Estimated by a model fitted to DFT

{"formula": "diamond cubic Si", "sg": "Fd-3m, No. 227", "case": "Pd_Si-C_Si complex", "xc": "surrogate DFT-HSE06", "binding energy (positive if they attract) (C_Si(0) + Pd_Si(0) → C_Si–Pd_Si(0)) [eV]": 0.62}
{"formula": "o-HfO2", "sg": "Pca21, No. 29", "case": "Y_Hf-Nb_Hf complex", "xc": "estimated DFT-HSE06", "binding energy (positive if they attract) (Nb_Hf(+1) + Y_Hf(-1) → Nb_Hf–Y_Hf(0)) [eV]": 0.28}
{"formula": "2H-WSe2", "sg": "P63/mmc, No. 194", "case": "Co_i-Ga_W complex", "xc": "surrogate DFT-HSE06", "remark": "shallow levels aren't counted", "transition level above valence band (-1/-2) [eV]": 0.7}
{"formula": "rutile TiO2", "sg": "P42/mnm", "case": "Al on Ti's site next to Sb on Ti's site", "xc": "estimated DFT-HSE06", "remark": "shallow levels aren't counted", "transition level above valence band (+2/0) [eV]": 0.31}
{"formula": "wurtzite AlN", "sg": "P63mc", "case": "Hf on Al's site next to K on Al's site", "xc": "estimated DFT-HSE06", "binding energy (positive if they attract) (Hf_Al(+1) + K_Al(0) → Hf_Al–K_Al(+1)) [eV]": 0.5}
{"formula": "orthorhombic YF3", "sg": "Pnma, No. 62", "case": "Co diffusing interstitially, net charge 0", "xc": "ML-predicted DFT-HSE06", "migration barrier [eV]": 0.73}
{"formula": "alpha-quartz SiO2", "case": "Li_i-Fe_Si complex", "xc": "estimated DFT-HSE06", "remark": "shallow levels aren't counted", "transition level above valence band (+1/0) [eV]": 1.05}
{"formula": "hexagonal BN", "case": "S_N-Hf_B complex", "xc": "ML-predicted DFT-HSE06", "remark": "shallow levels aren't counted", "transition level above valence band (+2/+1) [eV]": 2.32}
{"formula": "ZB GaAs", "case": "Be_i-Ca_Ga complex", "xc": "surrogate DFT-HSE06", "binding energy (positive if they attract) (Fermi level at mid-gap) [eV]": 1.01}
{"formula": "baddeleyite (ZrO2)", "case": "complex formed by a vanadium interstitial and Ge incorporated on the Zr sublattice", "xc": "ML-predicted DFT-HSE06", "binding energy (positive if they attract) (between neutral defects) [eV]": 1.66}
{"formula": "sapphire (Al2O3)", "case": "H_i-Cu_i complex", "xc": "ML-estimated DFT-HSE06", "binding energy (positive if they attract) (between neutral defects) [eV]": 4.07}
{"formula": "α-Ge", "case": "Li_i-P_Ge complex", "xc": "ML-estimated DFT-HSE06", "binding energy (positive if they attract) (P_Ge(+1) + Li_i(+1) → P_Ge–Li_i(+2)) [eV]": -0.38}
{"formula": "hexagonal La2O3", "sg": "P-3m1", "case": "interstitial Be next to interstitial C", "xc": "ML-predicted DFT-HSE06", "binding energy (positive if they attract) (Be_i(+2) + C_i(+4) → Be_i–C_i(+6)) [eV]": -0.83}
{"formula": "beta-SiC", "case": "Cl_C-Cl_C complex", "xc": "estimated DFT-HSE06", "binding energy (positive if they attract) (Fermi level at mid-gap) [eV]": -1.51}
{"formula": "monoclinic Ga2O3", "case": "Li_Ga-I_O complex", "xc": "ML-estimated DFT-HSE06", "remark": "shallow levels aren't counted", "transition level below conduction band (+1/-1) [eV]": 2.18}
{"formula": "cubic In2O3", "case": "F_i-P_In complex", "xc": "ML-predicted DFT-HSE06", "binding energy (positive if they attract) (Fermi level at the host's own trapped hole's level) [eV]": 0.1}
{"formula": "beta-Si3N4", "case": "Mg_Si-C_N complex", "xc": "ML-estimated DFT-HSE06", "binding energy (positive if they attract) (C_N(+1) + Mg_Si(-1) → C_N–Mg_Si(0)) [eV]": 1.28}
{"formula": "zincblende GaSb", "case": "V_Ga-Ca_Ga complex", "xc": "estimated DFT-HSE06", "binding energy (positive if they attract) (Ca_Ga(-1) + v_Ga(-1) → Ca_Ga–v_Ga(-2)) [eV]": 0.24}
{"formula": "sinoite (Si2N2O)", "case": "Ta_Si-Ca_Si complex", "xc": "surrogate DFT-HSE06", "binding energy (positive if they attract) (Fermi level at the conduction band's bottom) [eV]": -0.72}
{"formula": "wurtzite GaN", "sg": "P63mc", "case": "Fe on Ga's site next to W on Ga's site", "xc": "ML-predicted DFT-HSE06", "binding energy (positive if they attract) (Fe_Ga(0) + W_Ga(+3) → Fe_Ga–W_Ga(+3)) [eV]": -0.05}
{"formula": "cubic Sc2O3", "case": "Na_i-Hf_Sc complex", "xc": "estimated DFT-HSE06", "binding energy (positive if they attract) (Hf_Sc(+1) + Na_i(+1) → Hf_Sc–Na_i(+2)) [eV]": -0.19}
{"formula": "2H-MoS2", "sg": "P63/mmc", "case": "S on Mo's site next to a vacancy of Mo", "xc": "estimated DFT-HSE06", "binding energy (positive if they attract) (S_Mo(0) + v_Mo(-1) → S_Mo–v_Mo(-1)) [eV]": 1.02}
{"formula": "wurtzite ZnO", "case": "Cl_i-I_O complex", "xc": "ML-DFT-HSE06", "binding energy (positive if they attract) (Fermi level at the valence band's top) [eV]": -0.57}
{"formula": "CuAu-I ordered InGaAs2", "sg": "P-4m2", "case": "vacancy of In next to interstitial O, an ordered alloy", "xc": "ML-predicted DFT-HSE06", "binding energy (positive if they attract) (v_In(-1) + O_i(0) → v_In–O_i(-1)) [eV]": 0.95}